Estimates for ideal, clean interfaces

VRh3(111)/YCu5(11-21) interface by surrogate r2SCAN+rVV10 -> work of separation 3.86 J m-2
Ni3Se2(10-11)/PbSe(110) interface by surrogate r2SCAN+rVV10 (remark: this method failed a lab check: work of separation) -> work of separation 0.9 J m-2
Tc(10-11)/Si2N2O(100) interface by surrogate r2SCAN+rVV10 (remark: this method failed a lab check: work of separation) -> work of separation 3.06 J m-2
Mg(0001)/WSi2(001) stack by surrogate r2SCAN+rVV10 (remark: this method has passed no lab check, and failed one on pairs that react) -> work of separation 2.12 J m-2
Rh(111)/BaO(110) stack by surrogate r2SCAN+rVV10 (remark: this method failed a lab check: a work of adhesion's change between two substrates) -> work of separation 1.52 J m-2
ScN(100)/Sb2Se3(100) interface by surrogate r2SCAN+rVV10 -> work of separation 0.45 J m-2
NiGe(011)/Hf2Si(101) interface by surrogate r2SCAN+rVV10 -> work of separation 3.12 J m-2
Pm-3n Cr3Si(111) on Imma Zn2SnO4(101) [spinel (111)] by surrogate r2SCAN+rVV10 (remark: this method failed a lab check: work of separation) -> work of separation 3.22 J m-2
Sr2Si(001)/Sr2PdO3(001) interface by surrogate r2SCAN+rVV10 -> work of separation 0.91 J m-2
TaB2(10-12)/wurtzite CuI(10-10) interface by surrogate r2SCAN+rVV10 (remark: this method failed a lab check: work of separation) -> work of separation 1.52 J m-2
NbGe2(10-10)/Mo5Ge3(100) interface by surrogate r2SCAN+rVV10 -> work of separation 2.66 J m-2
Pnma CoB(110) on F-43m GaAs(110) by surrogate r2SCAN+rVV10 (remark: this method failed a lab check: work of separation) -> work of separation 2.47 J m-2
HgIn(11-20)/Cr2AlC(10-10) interface by surrogate r2SCAN+rVV10 -> work of separation 1.49 J m-2
AlB2(10-11)/LaCu2(10-11) interface by surrogate r2SCAN+rVV10 -> work of separation 2.37 J m-2
Cmcm ZrGe2(010) on Im-3m V(100) by surrogate r2SCAN+rVV10 -> work of separation 3.94 J m-2
ScB12(110)/ZrSe3(001) interface by surrogate r2SCAN+rVV10 (remark: this method failed a lab check: work of separation) -> work of separation 1.36 J m-2